These calculated values have been blurred a little, so none is exact

## polar orthorhombic HfO2, one Mg atom in place of a host Hf atom in the first coordination shell of substitutional Al on the Hf site
approximate HSE06 results
remark: the host may rearrange around Al_Hf–Mg_Hf(0); the host may rearrange around Al_Hf–Mg_Hf(-1)
thermodynamic 0/-1 level above the valence band: 1.38 eV

## wurtzite AlN, Ca on the Al site beside B replacing an Al atom
approximate HSE06 results
pair binding energy (B_Al(0) + Ca_Al(0) → B_Al–Ca_Al(0)): 0.62 eV

## monoclinic ZrO2, Ge substituting for Zr and substitutional Mg on the Zr site on neighbouring sites
approximate HSE06 results
stabilization energy of the pair in Ge_Zr(0) + Mg_Zr(-2) → Ge_Zr–Mg_Zr(-2): 0.63 eV

## sapphire (Al2O3), 1NN complex of the O monovacancy with the Ca-on-Al substitution
approximate HSE06 results
transition level above valence band (+2/+1): 0.55 eV

## wurtzite GaN (P63mc), one C atom in place of a host Ga atom immediately neighbouring the N_i defect
approximate HSE06 results
charge-conserving binding energy for C_Ga(+1) + N_i(+2) → C_Ga–N_i(+3): 1.31 eV

## β-Ga2O3, Be on Ga's site next to Zn on Ga's site
approximate HSE06 results
remark: the host may rearrange around Be_Ga–Zn_Ga(+2); the host may rearrange around Be_Ga–Zn_Ga(+1)
transition level above valence band (+2/+1): 0.52 eV

## 4H-SiC, Al in place of one Si atom paired with Be in place of one Si atom
approximate HSE06 results
binding energy (positive if they attract) (Al_Si(-1) + Be_Si(0) → Al_Si–Be_Si(-1)): 0.06 eV